Surrogate-model predictions

rutile SnO2, La on Sn's site next to interstitial Mn
functional: ML-HSE06
equilibrium binding energy at mid-gap: 1.57 eV